Crystal  Space group  System  Theory  Remark  Result
cubic PbS(100)/tetragonal ZnGeP2(100)  -  -  ML-r2SCAN+rVV10 with HSE06 band edges  -  valence band lineup (film measured from the substrate) 0.4 eV
GaAsI6  P21/m  (001) facet  ML-r2SCAN+rVV10  -  γ_surf 0.1 J m⁻²
amorphous Ni42Co44B14  -  -  ML-DFT-r2SCAN  a learned potential made the glass  formation energy E_f 0.0 eV per atom
Sc3Ni2Ge3 (scandium nickel germanide)  Cmcm  (170) facet  an ML model of the study of adsorption in HSE06+D4 (starting from r2SCAN+rVV10's structures)  -  E_ads(S) from HSE06+D4 -2.6 eV